Sr₄Au₅Zn₂ (P2/m), (001) surface
functional: ML-r2SCAN
surface energy σ: 0.64 J m⁻²